Values estimated by a neural network (not simulated directly).

formula  method  remark  separation work [J/m2]
BL CdAlCl₄  ML-r²SCAN+rVV10  this method failed a lab check  0.17
BL TaMnTe₃  ML-r²SCAN+rVV10  this method failed a lab check  0.33
BL SrBr₂  ML-r²SCAN+rVV10  this method failed a lab check  0.22
BL Ta₃IrSe₈  ML-r²SCAN+rVV10  this method failed a lab check  0.34
BL ThTe₂Br₂  ML-r²SCAN+rVV10  this method failed a lab check  0.23
BL AgN₂S₂Se₆F₆  ML-r²SCAN+rVV10  this method failed a lab check  0.25
bilayer black phosphorus  ML-r²SCAN+rVV10  this method failed a lab check  0.37
bilayer TaFeTe3  ML-r²SCAN+rVV10  this method failed a lab check  0.33
BL PdAsSe  ML-r²SCAN+rVV10  this method failed a lab check  0.46
bilayer SnCl2  ML-r²SCAN+rVV10  this method failed a lab check  0.25
BL PdMnTeSe₆  ML-r²SCAN+rVV10  this method failed a lab check  0.39
BL VAgP₂Se₆  ML-r²SCAN+rVV10  this method failed a lab check  0.26